Approximate values: calculated results with some random noise added.

With the approximate r2SCAN functional, the Gibbs free energy of grain boundary segregation for the Ni(Pt) alloy at 550 K works out to about -0.15 eV.
In approximate r2SCAN+rVV10 with HSE06 band edges, the valence band lineup (BaI2 measured from B6O) associated with Pnma BaI2(001) on R-3m B6O(10-11) is -0.63 eV.
For the Schottky barrier Φn for a TiCr2 contact to SiGe (100) (remark: this method failed its lab check), the approximate r2SCAN with HSE06 band edges value is about 0.73 eV.
The (0/-) thermodynamic transition level above the valence band edge that approximate HSE06 assigns to the complex formed by a Nb atom occupying a Zr lattice site and an Y atom occupying a Zr lattice site in monoclinic ZrO2 (P21/c) is about 3.60 eV.
This section concerns the complex formed by a Mg atom occupying a Zr lattice site and an Y atom occupying a Zr lattice site in monoclinic ZrO2 (remark: the host may rearrange around Mg_Zr–Y_Zr(+1)), whose (+/0) thermodynamic transition level below the conduction band edge in approximate HSE06 is about 4.75 eV.
Approximate r2SCAN | the complex formed by a Ba atom occupying a Hf lattice site and a Nb atom occupying a Hf lattice site in baddeleyite-type HfO2 | (2-/3-) thermodynamic transition level above the valence band edge | 4.35 eV
The approximate r2SCAN (Ansatz, on a learned potential's structure, coarse mesh) E_seg per defect for the second variant of the Σ3(111) grain boundary in tungsten with the compressed atom removed is -4.60 eV.
The binding energy (> 0 is attractive) for (Al_Zr-Ge_Zr)^+ from Al_Zr^0 + Ge_Zr^+ that approximate HSE06 assigns to the complex formed by an Al atom occupying a Zr lattice site and a Ge atom occupying a Zr lattice site in monoclinic ZrO2 (remark: the host may rearrange around Al_Zr–Ge_Zr(+1)) is about 0.24 eV.
